Machine-learning estimates, not calculations

trigonal Ta2C(0001) covered by tetragonal HfH2(112) was studied in ML-estimated r2SCAN+rVV10, where its interfacial work of separation equals 2.91 J m⁻².